A fitted model's guesses for known or invented materials (not calculations).

We ran ML-r2SCAN meta-GGA on BaYAlIn2 in P6mm and found that its average interband contribution to Im(ε) in the 800–2500 nm range is 28.
When a neutral vacant copper site in Cu2BeSiTe4 in I-4 (Cu-rich) is calculated with ML-r2SCAN meta-GGA, the defect formation energy without geometry optimisation is 0.46 eV.
When La5Au4GaAl15 in I4mm is calculated with ML-r2SCAN meta-GGA, the imaginary part of the dielectric constant due to interband transitions at 1.5 eV is 32.
We ran ML-r2SCAN meta-GGA on Ti4Mo3Al in Pmmm and found that its imaginary part of the dielectric constant due to interband transitions at 0.5 eV is 96.
When Nb6Mn7 in R-3m is calculated with ML-r2SCAN meta-GGA, the √⟨v_F²⟩ is 1.3 ×10⁵ m/s.
When WO(TeO4) in P21/c is calculated with ML-r2SCAN + SOC, the r²SCAN bandgap including SOC is 3.0 eV.
We ran ML-r2SCAN with HSE06 band edges on dysprosium replacing calcium in cuspidine (Ca4Si2O7F2) (in the growth that favours it most) (remark: further charges may be stable) and found that its formation energy E_f of the defect with charge 0 for a Fermi level at the top of the valence band is 1.4 eV.
We ran ML-r2SCAN meta-GGA on AlCo3Sn2Ir6Pt4 in I4/mmm and found that its density of states at the Fermi energy including spin-orbit interaction is 0.57 per eV per atom.
We ran ML-r2SCAN meta-GGA on Ta5Ti3N in P63/mcm and found that its cohesive energy Ec is 6.9 eV atom⁻¹.
We ran ML-r2SCAN shifted to the HSE06 gap on Cs6KCrCd6Te11 in P-1 and found that its birefringence Δn at long wavelengths is 0.09.
When Sc3AuN in Cmcm is calculated with ML-r2SCAN meta-GGA, the heat of formation with spin-orbit effects included is -1.3 eV atom⁻¹.
We ran ML-r2SCAN meta-GGA on CaCu2W2 in I4/mmm and found that its R at the reflectance dip is 48 %.
We ran ML-r2SCAN meta-GGA on Co8Ni3Sb5 in P4/mmm and found that its net spin moment is 0.43 μ_B/atom.
When CaPd2Fe in Pnma is calculated with ML-r2SCAN meta-GGA, the wavelength of the reflectance dip is 559 nm.
When Cs2S3(010) deposited on cubic CsPbBr3(110) is calculated with ML-r2SCAN+rVV10 with HSE06 band edges, the barrier height for electrons going from CsPbBr3 to Cs2S3 is 1.6 eV.
We ran ML-r2SCAN meta-GGA on W2Zn5Ge in Pbam and found that its min. plasma freq. is 3.4 eV.